Machine-learning estimates, not calculations

zirconia(100) [Pca21] with a rubidium iodide (110) [Fm-3m] overlayer by surrogate r²SCAN+rVV10 => interfacial work of separation 0.41 J/m²
Ba3Nb2O8(0001) [R-3m] with a ZrNi3(0001) [P63/mmc] overlayer by surrogate r²SCAN+rVV10 (remark: this method failed a lab check: work of separation) => interfacial work of separation 0.93 J/m²
P63/mmc Be(0001) on C2/m Ni3Sn4(100) by surrogate r²SCAN+rVV10 => interfacial work of separation 2.77 J/m²
Pm-3m NdHg(100) on Pa-3 PtAs2(100) by surrogate r²SCAN+rVV10 (remark: this method failed a lab check: work of separation) => interfacial work of separation 2.86 J/m²
Fm-3m Ag(100) on P63/mmc Cr2AlC(0001) by surrogate r²SCAN+rVV10 => interfacial work of separation 3.02 J/m²
iron platinum (001) [P4/mmm] with a Gd2BiO2(101) [I4/mmm] overlayer by surrogate r²SCAN+rVV10 => interfacial work of separation 2.44 J/m²
Pnma TlAgTe(100) on R-3 MgTiO3(01-12) by surrogate r²SCAN+rVV10 => interfacial work of separation 0.49 J/m²
magnesium orthogermanate (111) [Fd-3m] with a magnesium aluminate (111) [Fd-3m] overlayer by surrogate r²SCAN+rVV10 => interfacial work of separation 4.59 J/m²
Nb2Se(100) [C2/m] with a silicon ditelluride (0001) [P-3m1] overlayer by surrogate r²SCAN+rVV10 => interfacial work of separation 1.44 J/m²
P-3m1 CaMg2N2(0001) on I4/m CsAgO(110) by surrogate r²SCAN+rVV10 => interfacial work of separation 0.53 J/m²
Immm V3B4(001) on Fm-3m Ag(100) by surrogate r²SCAN+rVV10 => interfacial work of separation 3.63 J/m²
rubidium hexachlorotellurate (110) [Fm-3m] with a nickel ditelluride (0001) [P-3m1] overlayer by surrogate r²SCAN+rVV10 (remark: this method failed a lab check: work of separation) => interfacial work of separation 0.15 J/m²
I4/mmm Bi2O2Se(103) on Pm-3m TlBr(110) by surrogate r²SCAN+rVV10 => interfacial work of separation 0.47 J/m²
tellurium dioxide (100) [P41212] with a ScNi2(100) [Fd-3m] overlayer by surrogate r²SCAN+rVV10 (remark: this method failed a lab check: work of separation) => interfacial work of separation 4.16 J/m²
YGa2(0001) [P6/mmm] with a titanium nitride (100) [Fm-3m] overlayer by surrogate r²SCAN+rVV10 => interfacial work of separation 1.65 J/m²
erbium(0001) [P63/mmc] with a titanium aluminum carbide 312 (0001) [P63/mmc] overlayer by surrogate r²SCAN+rVV10 => interfacial work of separation 3.23 J/m²
P63/mmc Co(10-10) on Imm2 Cu2SnTe3(010) by surrogate r²SCAN+rVV10 => interfacial work of separation 1.64 J/m²
Nb3Pt(111) [Pm-3n] with a potassium(111) [Im-3m] overlayer by surrogate r²SCAN+rVV10 => interfacial work of separation 1.21 J/m²
iridium monosilicide (011) [Pnma] with a scandium diboride (11-20) [P6/mmm] overlayer by surrogate r²SCAN+rVV10 => interfacial work of separation 4.86 J/m²
potassium auride oxide (110) [Pm-3m] with a cesium tellurium bromide (100) [Fm-3m] overlayer by surrogate r²SCAN+rVV10 => interfacial work of separation 0.47 J/m²
Pt3Si(110) [C2/m] with a pentavanadium trisilicide (101) [I4/mcm] overlayer by surrogate r²SCAN+rVV10 => interfacial work of separation 4.07 J/m²
Pm-3m MgAu(110) on P-3m1 Ta2C(01-11) by surrogate r²SCAN+rVV10 => interfacial work of separation 2.37 J/m²
AgMg(110) on Al-ended LiAlO2(101) (γ-LiAlO2 structure) by surrogate r²SCAN+rVV10 (remark: this method failed a lab check: a work of adhesion's change between two substrates) => interfacial work of separation 1.58 J/m²
Ca(001) on LiTaO3(10−10) (lithium niobate structure) by surrogate r²SCAN+rVV10 (remark: this method failed a lab check: a work of adhesion's change between two substrates) => interfacial work of separation 1.4 J/m²